Machine-learning estimates, not calculations

## monoclinic ZrO2 (P21/c), As on Zr's site next to P on O's site
estimated hybrid DFT (HSE06) results
remark: shallow levels aren't counted
(4+/6+) CTL above the VBM: 1.7 eV

## wurtzite GaN (P6₃mc, no. 186), nearest-neighbor Ba_Ga–Sc_Ga pair
surrogate hybrid DFT (HSE06) results
remark: shallow levels aren't counted
(-/0) CTL above the VBM: 1.04 eV

## periclase (MgO), nearest-neighbor Re_Mg–Y_Mg pair
ML-hybrid DFT (HSE06) results
remark: shallow levels aren't counted
(+/2+) CTL above the VBM: 4.36 eV

## 4H-SiC, complex of fluorine substituting for silicon and vanadium substituting for silicon
estimated hybrid DFT (HSE06) results
remark: shallow levels aren't counted
(-/0) CTL above the VBM: 2.1 eV

## wurtzite AlN (P6₃mc, no. 186), nearest-neighbor Li_Al–Liᵢ pair
estimated hybrid DFT (HSE06) results
remark: shallow levels aren't counted
(-/0) CTL above the VBM: 1.18 eV

## HfSiO₄ (I4₁/amd, no. 141), nearest-neighbor I_O–Sn_Hf pair
estimated hybrid DFT (HSE06) results
remark: shallow levels aren't counted
(2-/-) CTL above the VBM: 6.62 eV

## HfO2 (Pca21), Lu on Hf's site next to Ta on Hf's site
surrogate hybrid DFT (HSE06) results
remark: shallow levels aren't counted
(-/0) CTL above the VBM: 4.82 eV

## alpha-Al2O3 (R-3c), F on O's site next to interstitial Al
ML-estimated hybrid DFT (HSE06) results
remark: shallow levels aren't counted
(2-/0) CTL above the VBM: 7.73 eV

## zinc-blende GaAs (F4̄3m, no. 216), nearest-neighbor V_As–Crᵢ pair
ML-predicted hybrid DFT (HSE06) results
remark: shallow levels aren't counted
(+/2+) CTL above the VBM: 0.09 eV

## bixbyite In₂O₃, nearest-neighbor As_O–Oᵢ pair
ML-predicted hybrid DFT (HSE06) results
remark: shallow levels aren't counted
(3+/5+) CTL above the VBM: 0.75 eV

## diamond cubic Si (Fd3̄m, no. 227), nearest-neighbor Ag_Si–Naᵢ pair
ML-predicted hybrid DFT (HSE06) results
remark: shallow levels aren't counted
(2-/-) CTL above the VBM: 1.14 eV

## C (Fd-3m), interstitial Ni next to interstitial Ni
estimated hybrid DFT (HSE06) results
remark: shallow levels aren't counted
(-/0) CTL above the VBM: 4.36 eV